These calculated values have been blurred a little, so none is exact

Q: What does approximate HSE06 give for a nearest-neighbor pair of carbon in place of one nitrogen atom and carbon in place of one nitrogen atom in β-Si3N4?
A: The binding energy for all-neutral constituents is 1.74 eV.

Task: estimate the approximate HSE06 result for Ge substituting for Al paired with a Zn atom occupying an Al site in α-Al2O3.
Answer: +2/+1 charge-state transition energy above the VBM -0.26 eV